Machine-learning estimates, not calculations

compound & symmetry & case & theory & migration barrier [eV] \\
\hline
hexagonal Si$_{3}$N$_{4}$ & P6$_{3}$/m, no. 176 & C interstitial migration, β-phase, q=0 & ML-r²SCAN & 1.23 \\